Surrogate-model predictions

With ML-predicted r²SCAN+rVV10, we obtain for the tetragonal PdHg(111)/orthorhombic InOF(101) interface (remark: this method failed a lab check: work of separation) a work of separation of 0.88 J/m².